Calculated results with some random noise added

crystal; case; method; remark; result
bixbyite In2O3; C_O-W_In complex; approximate HSE06; "the host may rearrange around C_O–W_In(+8); C_O–W_In(+8) may not be converged; C_O–W_In(+7) has rearranged away from the named sites; the host may rearrange around C_O–W_In(+7); C_O–W_In(+7) may not be converged; a level of C_O–W_In may be missing"; +8/+7 transition level relative to the CBM (downward) 1.95 eV
wurtzite AlN; Mg_Al-Zr_Al pair; approximate HSE06; at or just beyond a band edge in HSE06; charge transition level (-1/-2) below the conduction band minimum -0.09 eV